Surrogate-model predictions

When La on C's site next to S on C's site in 4H-SiC [P63mc] is calculated with estimated HSE06 hybrid DFT, the binding energy (positive if they attract) (La_C(0) + S_C(+2) → La_C–S_C(+2)) is 0.46 eV.

When the Zn-K pair (Zn_Ga–K_i) in wurtzite GaN is calculated with ML-HSE06 hybrid DFT, the binding energy (positive if they attract) (Fermi level at the conduction band's bottom) is 0.72 eV.